ML-HSE06 predicts that KLaFe(CN)6 [P-31c] has an electronic permittivity of 2.78.
ML-GGA-PBEsol predicts that Sn2Cu4Sr3Ge2 [Immm] has a phonon-limited resistivity at 300 K of 28.2 μΩ cm.
ML-r²SCAN gives K2Zn3GeSb4 [P42/mnm] an estimated band gap of 0.00 eV.
ML-r²SCAN gives Ga5Ca4As [R-3m] an estimated band gap of 0.00 eV.